At the ML-HSE06 level, the (001) surface plane of AgBS2 (I-42d) (from the bulk band edges) shows a VBM depth below vacuum of 6.33 eV.